Q: What does ML-DFT-r2SCAN give for the EuZr3C2Sb2 (01-15) surface (R-3m)?
A: The surface energy is 1.11 J/m².

Q: What does an ML model of a dielectric-dependent hybrid+SOC give for the K0.5Ag0.5NbO3–KNbO3 heterointerface on LaScO3(001) (remark: this method failed a lab check)?
A: The valence band lineup (K0.5Ag0.5NbO3 measured from KNbO3) is 0.16 eV.